Properties predicted by machine learning for real and hypothetical materials (not first-principles results)

monoclinic Ca$_{2}$SiO$_{4}$ [Pc], V$_\text{O}^{0}$ defect / ML-r²SCAN+rVV10 / net magnetic moment of the vacancy supercell relative to the pristine supercell 0.00 μ_B
PbS(110) on top of Zn$_{3}$P$_{2}$(001) / ML-r²SCAN+rVV10 with HSE06 band edges / conduction-band edge of PbS above that of Zn$_{3}$P$_{2}$ -1.2 eV